A fitted model's guesses for known or invented materials.

When BaSn2Te2PdO12 (space group P312) is calculated with ML-r²SCAN, the bulk modulus B_0 is 94 GPa.
We ran ML-r²SCAN on CaFe2SiO6 (space group P1) and found that its m_e* is 12.9 mₑ.
When a (100)-oriented surface of Ca3Zn2In2 (space group Cmmm) is calculated with ML-r²SCAN, the workfunction is 3.20 eV.
We ran ML-r2SCAN+rVV10 on orthorhombic SiSe2(110)/cubic GaAs(100) (remark: this method failed a lab check) and found that its work of interfacial separation is 0.22 J/m^2.
We ran ML-r2SCAN, quasi-harmonic to first order on CdSiSb2 (space group I-42d) and found that its mean linear thermal expansion coefficient at 300 K from r2SCAN is 6.4 10⁻⁶/K.
When the (100) surface of Hf4Mg4Ta3N10 (space group Pnma) is calculated with ML-r²SCAN, the workfunction is 3.11 eV.
When LiBiW2O8 (space group I-4) is calculated with ML-HSE, the predicted electronic band gap is 4.29 eV.
We ran ML-HSE06, on the structure from r2SCANh on ordered Si1.2Sn1.8As4 (space group P-42m) and found that its electronic contribution to the relative permittivity at the HSE06 level is 12.9.